Machine-learning estimates for known or invented materials (not simulated directly)

crystal; space group; method; result
Ni₃PdB₂; Pm; ML-r²SCAN; interband imaginary permittivity ε″ at 0.5 eV 46
Ti3AgN; Cmcm; ML-r²SCAN; spectral reflectance R(λ) at 450 nm 47.8 %
ZrCu8In3; R3m; ML-r²SCAN; interband imaginary permittivity ε″ at 1.5 eV 48.4
LiAgAl₂Se₄; I4̄; ML-r²SCAN; average LO phonon energy 38.4 meV
Sr₂CoPtO₆; P2₁/c; ML-r²SCAN+U; N(E_F) 0.476 per eV per atom
Ta₁₀Ga₆N; P3̄1m; ML-r²SCAN; smallest intraband plasma frequency 2.18 eV
FeAlRuO₅; Cmc2₁; ML-r²SCAN+U; largest phonon band gap 0 1/cm
FrK₂I₃; P3̄m1; ML-HSE06; predicted smallest direct gap 4.77 eV